{"formula": "iron zinc carbide Fe6Zn2C", "sg": "P4/mmm", "xc": "ML-DFT-r2SCAN", "plasma frequency [eV]": 3.4}
{"formula": "gold aluminum silicide AuAlSi", "sg": "F-43m", "xc": "ML-DFT-r2SCAN", "plasma frequency [eV]": 5.6}
{"formula": "intermetallic Ca4Mg3Cu", "sg": "P4/mmm", "xc": "ML-DFT-r2SCAN", "plasma frequency [eV]": 5.2}
{"formula": "intermetallic RhMnSn2", "sg": "Pmc21", "xc": "ML-DFT-r2SCAN", "plasma frequency [eV]": 3.3}
{"formula": "intermetallic LaIr2Cu", "sg": "Cmcm", "xc": "ML-DFT-r2SCAN", "plasma frequency [eV]": 3.0}
{"formula": "strontium titanium iridium oxide Sr3TiIrO7", "sg": "I4mm", "xc": "ML-DFT-r2SCAN", "plasma frequency [eV]": 2.1}
{"formula": "Ga2SnGePt4", "sg": "P-6", "xc": "ML-DFT-r2SCAN", "plasma frequency [eV]": 5.3}
{"formula": "Cu4FeAl3", "sg": "I4/mmm", "xc": "ML-DFT-r2SCAN", "plasma frequency [eV]": 4.7}
{"formula": "Y4SbSe5", "sg": "I4/m", "xc": "ML-DFT-r2SCAN", "plasma frequency [eV]": 2.9}
{"formula": "silver chromium neptunium oxide AgCrNpO6", "sg": "P-31c", "xc": "ML-DFT-r2SCAN", "plasma frequency [eV]": 1.0}
{"formula": "intermetallic PtCu6Ag", "sg": "P4/mmm", "xc": "ML-DFT-r2SCAN", "plasma frequency [eV]": 6.4}
{"formula": "intermetallic Mg6ZnIn5", "sg": "P2/m", "xc": "ML-DFT-r2SCAN", "plasma frequency [eV]": 8.3}
{"formula": "LaZrCo10Si3Pt6", "sg": "P3m1", "xc": "ML-DFT-r2SCAN", "plasma frequency [eV]": 2.7}
{"formula": "Ba4YSn3O12", "sg": "Im-3m", "xc": "ML-DFT-r2SCAN", "plasma frequency [eV]": 1.2}
{"formula": "Mn6Co13", "sg": "R-3", "xc": "ML-DFT-r2SCAN", "plasma frequency [eV]": 4.2}
{"formula": "strontium yttrium rhodium germanide SrYRh2Ge4", "sg": "Amm2", "xc": "ML-DFT-r2SCAN", "plasma frequency [eV]": 4.6}
{"formula": "intermetallic Hf2PdAl", "sg": "P4/nmm", "xc": "ML-DFT-r2SCAN", "plasma frequency [eV]": 3.9}
{"formula": "intermetallic Mg2NbRh5", "sg": "Pbam", "xc": "ML-DFT-r2SCAN", "plasma frequency [eV]": 3.7}
{"formula": "rubidium niobium oxide Rb5Nb12O32", "sg": "P2/m", "xc": "ML-r2SCAN, from the Fermi surface", "mean plasma frequency [eV]": 0.7}
{"formula": "yttrium palladium germanide Y4PdGe3", "sg": "P4/mmm", "xc": "ML-DFT-r2SCAN", "plasma frequency [eV]": 3.0}
{"formula": "Ni5MnO4(TlO3)2", "sg": "Cm", "xc": "ML-r2SCAN+U", "plasma frequency [eV]": 1.3}
{"formula": "intermetallic Ca3V11", "sg": "I-43d", "xc": "ML-r2SCAN, from the Fermi surface", "mean plasma frequency [eV]": 1.6}
{"formula": "intermetallic MgTiNb3Co7", "sg": "Cm", "xc": "ML-DFT-r2SCAN", "plasma frequency [eV]": 1.9}
{"formula": "thallium tin sulfide Tl3SnS4", "sg": "P-43m", "xc": "ML-DFT-r2SCAN", "plasma frequency [eV]": 2.3}